Surrogate-model predictions

We ran surrogate r²SCAN+rVV10 on Ti5Te4(110) [I4/m] on a TiSi2(010) [Cmcm] substrate and found that its work of separation W_sep is 1.98 J m⁻². When Pb(111) on Si-ended V3Si(111) (A15 structure) is calculated with surrogate r²SCAN+rVV10 (remark: this method has passed no lab check, and failed one on pairs that react), the work of separation W_sep is 1.91 J m⁻². We ran surrogate r²SCAN+rVV10 on Ni3Sn4(100) [C2/m] on a BiOCl(001) [P4/nmm] substrate (remark: this method failed a lab check: work of separation) and found that its work of separation W_sep is 0.87 J m⁻². We ran surrogate r²SCAN+rVV10 on Ti5Se4(110) [I4/m] on a BeS(110) [F-43m] substrate (remark: this method failed a lab check: work of separation) and found that its work of separation W_sep is 0.54 J m⁻².